Estimates for ideal, clean interfaces

According to ML-estimated r²SCAN+rVV10, Pnma YScO3 (001) with a F-43m AlP (110) overlayer has a work of interfacial separation of 2.16 J/m². At the ML-estimated r²SCAN+rVV10 level, P6/mmm TiB2 (10-12) with a Fm-3m HoTe (100) overlayer shows a work of interfacial separation of 2.23 J/m². According to ML-estimated r²SCAN+rVV10, P63/mmc MoTe2 (0001) with a Pm-3m SmRh (111) overlayer (remark: this method failed a lab check: work of separation) has a work of interfacial separation of 1.36 J/m². According to ML-estimated r²SCAN+rVV10, R-3m Bi4Se3(0001) on Pcca BiGaO3(010) (remark: this method failed a lab check: work of separation) has a work of interfacial separation of 0.27 J/m². At the ML-estimated r²SCAN+rVV10 level, R-3m Y2C (10-14) with a Fm-3m Pt (100) overlayer shows a work of interfacial separation of 4.42 J/m². According to ML-estimated r²SCAN+rVV10, P63/mmc BaNiO3 (10-10) with a P63/mmc Hf (0001) overlayer (remark: this method failed a lab check: work of separation) has a work of interfacial separation of 4.98 J/m². According to ML-estimated r²SCAN+rVV10, Im-3m Fe (110) with a Pm-3n Nb3Ge (111) overlayer has a work of interfacial separation of 3.83 J/m². According to ML-estimated r²SCAN+rVV10, Fm-3m CaTe (100) with a P63/mmc Zn (0001) overlayer (remark: this method failed a lab check: work of separation) has a work of interfacial separation of 0.54 J/m².